This document contains no calculations or measurements, only machine-learned estimates of what each named method would give. Some random noise has been added.

Based on surrogate DFT-r2SCAN, the segregation energy per atom (most stable interface position minus a position inside the semiconductor) for substitutional Mg at the interface of Ge (100) with an overlayer of Rh2Sn (remark: an idealized interface) is estimated at -2.0 eV.
The value we adopt for the surrogate DFT-r2SCAN interfacial segregation energy of the Mo3Ge/Si (111) heterointerface hosting an interstitial Cl atom (remark: an idealized interface) is -2.8 eV.
The surrogate DFT-r2SCAN dopant segregation energy (best interface site relative to the semiconductor interior, negative if the interface is preferred) for the Co_i defect at the interface between CoSi and SiGe (100) (remark: an idealized interface) is -2.4 eV.
Estimated energy of segregation (dopant at the optimal interface site minus dopant in the semiconductor) for an extra Mn atom between lattice sites at the plane of contact between Lu3Si5 and Ge (100) (remark: an idealized interface) (surrogate DFT-r2SCAN): -3.82 eV.
Estimated dopant segregation energy (positive if the dopant prefers the semiconductor interior to every interface site) for an extra F atom between lattice sites placed at the Ti3Rh5 (relaxed from COD 1523696)-on-Si (110) interface (remark: an idealized interface) (surrogate DFT-r2SCAN): about -1.6 eV.
If surrogate DFT-r2SCAN is used for Al at an interstitial site at the junction of TiGe2 (C54) and Ge (111) (remark: an idealized interface), the resulting segregation energy is -2.58 eV.
As for substitutional Sb on the Si site at the buried interface of Bi-covered Si (111) (remark: an idealized interface), the energy of segregation (dopant at the optimal interface site minus dopant in the semiconductor) with surrogate DFT-r2SCAN comes out at -1.3 eV.
Note that the surrogate DFT-r2SCAN interfacial dopant segregation energy for one Al atom in place of a host Si atom at the buried interface of V3Sn-covered Si (110) (remark: an idealized interface) is -1.79 eV.
For an extra W atom between lattice sites at the interface between Hf2Cu (relaxed from COD 1524980) and Si (110) (remark: an idealized interface), surrogate DFT-r2SCAN gives the interface segregation energy (lowest-energy interface site minus semiconductor bulk site) as -3.2 eV.
Based on surrogate DFT-r2SCAN, the solute segregation energy (energy with the dopant at its preferred interface site less that with it in the semiconductor) for substitutional P located at the Si (110)/Sr5Ge3 boundary (remark: an idealized interface) is estimated at -1.0 eV.
With the surrogate DFT-r2SCAN functional, the segregation energy (energy change on moving the dopant from inside the semiconductor to its most stable interface site) for a single Zr interstitial sitting between the Ni2P film and the Ge (111) surface (remark: an idealized interface) works out to about -4.48 eV.
With the surrogate DFT-r2SCAN functional, the interface segregation energy for interstitial Mn at the interface of Ge (100) with an overlayer of WSi2 (remark: an idealized interface) works out to about -2.7 eV.
The surrogate DFT-r2SCAN data give the dopant segregation energy (best interface site relative to the semiconductor interior, negative if the interface is preferred) for the a-In0.9P0.1O1.6/Si (100) interface with Li at an interstitial site (remark: an idealized interface; a learned potential made the glass) as -2.55 eV.
At the surrogate DFT-r2SCAN level, the segregation energy for an interstitial Ni atom at the interface of Si (100) with an overlayer of Er5Si3 (remark: an idealized interface) is about -1.4 eV.
